Output of a DFT surrogate for possibly hypothetical materials (not first-principles results).

formula	space group	system	method	50% quantile of the κ_L-weighted phonon frequency distribution [cm-1]
Ge2O5Sr	P21, monoclinic	evaluated at temperature T = 300 K	ML-r²SCAN	60
CdP4Si2Zn	I-4, tetragonal	evaluated at temperature T = 300 K	ML-r²SCAN	42